Surrogate-model predictions

- wurtzite AlN (P63mc), one Li atom in place of a host Al atom and the K interstitial side by side: estimated HSE06 pair binding energy (Li_Al(-2) + K_i(+1) → Li_Al–K_i(-1)) 1.93 eV
- InGaZnO4 (P2/m), Al on Ga's site next to Be on In's site, an ordered alloy: estimated HSE06 (remark: shallow levels aren't counted) 0/-1 thermodynamic level (from VBM) 0.79 eV
- GaAs, Br(i) carrying total charge +3, zinc-blende: ML-estimated r2SCAN hopping barrier for long-range diffusion 1.61 eV
- theta-Al2O3 (C2/m), single Y atom replacing Al paired with a vacancy on the Al sublattice at nearest-neighbour distance: surrogate HSE06 binding energy (positive if they attract) (between neutral defects) 0.56 eV
- ordered Si0.5Ge0.5 (F-43m), vanadium diffusing interstitially, ordered zinc-blende, 2+ charge state: surrogate hybrid DFT (HSE06) migration barrier 1.49 eV
- HfSiO4 (I41/amd), Ba_Hf substitutional defect adjacent to Nb substituting for Hf: surrogate HSE06 association energy for Ba_Hf(-2) + Nb_Hf(+1) → Ba_Hf–Nb_Hf(-1) 0.92 eV
- monoclinic HfO2, Co_i defect and Sr substituting for Hf on neighbouring sites: ML-predicted HSE06 binding energy of the pair in charge state 0 1.3 eV
- bixbyite In2O3, mobile interstitial Br carrying total charge +3: ML-r2SCAN energy barrier for diffusion (excluding formation) 1.5 eV
- wurtzite GaN (P63mc), S on N's site next to interstitial Ni: ML-HSE06 energy gain upon S_N(+1) + Ni_i(+2) → S_N–Ni_i(+3) -1.23 eV
- 4H-SiC, Li_C with a neighbouring V_C in charge state +1: ML-predicted r2SCAN migration enthalpy 4.19 eV
- bixbyite yttria, vanadium interstitial next to Al replacing Y: surrogate DFT-HSE06 complex binding energy ((Al_Y-vanadium_i)[-] formed from Al_Y[0] + vanadium_i[-], > 0 is attractive) 1.28 eV
- Si-I, F_i-Mn_i pair: ML-HSE06 (remark: shallow levels aren't counted) transition level for +2/+1 relative to the VBM 0.09 eV
- β-Si3N4, C on the N sublattice as a nearest neighbour of Ca substituting for Si: ML-predicted HSE06 Fermi-level-dependent binding energy at the valence band's top 2.55 eV
- Si2N2O (Cmc21), C in interstitial configuration in charge state 0, orthorhombic: ML-predicted r2SCAN activation energy for migration 1.92 eV
- YF3, interstitial W [+6], orthorhombic: ML-HSE06 hopping barrier for long-range diffusion 2.63 eV
- monoclinic ZrO2, Zn on Zr's site next to a vacancy of O: ML-HSE06 (remark: shallow levels aren't counted) position of the 0/-2 level above the VBM 4.29 eV
- hexagonal La2O3, substitutional N on the O sublattice next to Nb substituting for La: estimated HSE06 binding energy (positive if they attract) (N_O(-1) + Nb_La(+2) → N_O–Nb_La(+1)) 1 eV
- wurtzite ZnO, nearest-neighbor pair of a H_i interstitial and substitutional Ge on the Zn sublattice: ML-predicted HSE06 defect-pair binding energy for Ge_Zn(0) + H_i(+1) → Ge_Zn–H_i(+1) 0.57 eV
- rutile GeO2, La_Ge-V_Ge pair: ML-estimated HSE06 pair binding energy at total charge +1 3.06 eV
- zinc-blende InP (F-43m), 1NN complex of one La atom in place of a host In atom with Cu occupying one In site: ML-predicted HSE06 pair binding energy at total charge -2 0.13 eV
- β-Ga2O3, Zr-on-Ga substitution and B on the Ga sublattice on neighbouring sites: ML-predicted HSE06 binding energy with pair and constituents neutral 0.19 eV